Estimates, from a fitted model

Each compound, then its ML-estimated room-temperature thermal conductivity [W/(m K)]
Ce4As5Pd2 is 1.47
BaGd2S4 is 1.36
Tl4Hg9Rh6S20 is 0.87
C12IO12Rb3 is 1.88
Ca0.94Sr0.06H4SO6 is 1.21
AgAl2SbTe2 is 1.67
S2Se is 2.19
AgSe2Rh is 1.25
BaTl2SnSe4 is 0.455
NaAg5Te3 (P42/mnm) is 0.221
Tl0.68Ag0.3In0.5Ga0.5Te2 is 0.344
ScGaP2 is 9.6
Ca4TiAs4 is 1.86
AgIn0.99Ga0.01Se2 is 0.96
Te0.95Se0.05 is 1.30
CaFe2Sb2 is 2.46
RbSn2Cl5 is 0.57
Ge0.8Zr0.2O2 (P3221) is 4.29
NaAgI2 is 0.351
MgH4SeO6 is 1.82
CsNiAs (F-43m) is 4.35
CaBe2Sb2 is 7.3
GeO is 6.4
BrCl0.85F0.15 is 0.79